Predictions of a model fitted to DFT for possibly hypothetical materials

With ML-r2SCAN+rVV10, we obtain for C₂H₈Cl₂MnN₄O₂ (space group Iba2) a shear modulus of 9 GPa.